Surrogate-model predictions for known or invented materials (not first-principles results):

At the ML-r²SCAN level, La4Zr2Sc2SnO15 [C2/c, #15] (remark: without LO-TO splitting) shows a highest optical phonon frequency at Γ of 725 cm-1.
According to ML-LDA, Sr24In8Ag3Se3 [P4/mnc, #128] has a heat of formation of -0.63 eV/atom.
At the ML-r²SCAN with HSE06 band edges level, F_B in Mg3B20 [R3m, #160] (remark: further charges may be stable) shows a (+1/0) defect level above the top of the valence band of 1.25 eV.
At the ML-r²SCAN level, ZrCo7In16 [P-6m2, #187] shows a bulk elastic modulus of 82 GPa.
According to ML-r²SCAN+rVV10 with HSE06 band edges, cubic LaTe(100) on rhombohedral InF3(11-20), coincidence cell 3 (remark: this method failed a lab check) has an n-type Schottky barrier of -0.08 eV.
According to ML-r²SCAN, Mg3Al6In2GaN11 [P6_3/m, #176] (300 K) has a κ_L (isotopically pure) of 30.8 W/m-K.
At the ML-RPBE level, a Sr2AgAl3(0001) slab [R-3m, #166] shows an E_ads(C) from RPBE of 2.59 eV.
According to ML-r²SCAN, a neutral O vacancy in BaRuO3 [R-3m] (O-rich) has a ΔE_f of 3.35 eV.
At the ML-r²SCAN+rVV10 with HSE06 band edges level, 1L-GaSe contacted by Bi(0001) (remark: this method failed a lab check) shows an n-type Schottky barrier of 0.64 eV.
According to ML-r²SCAN, CaSc2In2Ir [C2/m, #12] has a predicted bandgap of 0.00 eV.
At the ML-r²SCAN level, Ti3Pt4Si4 [Immm, #71] shows a heat of formation of -0.89 eV/atom.
At the ML-HSE06 level, CsCdP3O9 [Pnma] shows a predicted bandgap of 6.51 eV.
At the ML-r²SCAN level, LuNi2Sn [Fm-3m, #225] shows a ħω_p of 4.50 eV.
According to ML-r²SCAN+rVV10, Fe3Sb4(N2H4)2(OH)2S8 [P-1] has a bulk elastic modulus of 27.8 GPa.
At the ML-RPBE level, the (010) surface of ScW [Cmmm] shows an E_ads(N) from RPBE of -2.51 eV.
According to ML-r²SCAN on a learned potential's paths, vacancy-mediated Sc self-diffusion in ScC3Bi4 [R3m, #160] (path: the easiest) has an E_m of 2.16 eV.
According to ML-HSE06, V_W in Mg3WN4 [Pmn2_1, #31] (remark: further charges may be stable) has a (+1/0) defect level above the top of the valence band of 2.74 eV.
According to ML-r²SCAN+rVV10 with HSE06 band edges, 1L-MoSSe (Se side down) contacted by Au(100) (remark: this method failed a lab check) has an n-type Schottky barrier of 0.94 eV.
At the ML-r²SCAN level, the ScNi2Ga/AlGaAs2(110) metal-semiconductor junction shows an interface energy E_int of 0.24 J m-2.
According to ML-r²SCAN+rVV10, amorphous Al74Mg26 oxide (remark: a learned potential made the glass) has a ρ of 3.05 g/cm^3.
At the ML-r²SCAN level, Ca3Zn4In4 [Immm, #71] shows a predicted bandgap of 0.00 eV.
According to an ML model of a calculation of effective masses (r²SCAN on HSE06's structure, without spin-orbit coupling), CaZn3InBS6 [P-43m, #215] has an average hole effective mass of 1.51 m0.
At the ML model of a dielectric-dependent hybrid+SOC level, the β-Ga1.25Al0.75O3/β-Al1.25In0.25Ga0.5O3 interface on a (−201) β-Al1.25Ga0.75O3 substrate (remark: this method failed a lab check) shows a valence band step from β-Al1.25In0.25Ga0.5O3 to β-Al0.75Ga1.25O3 of -0.09 eV.
At the ML-r²SCAN with HSE06 band edges level, the VPd2/diamond(001) metal-semiconductor junction (remark: this method failed a lab check) shows an n-type Schottky barrier of 4.02 eV.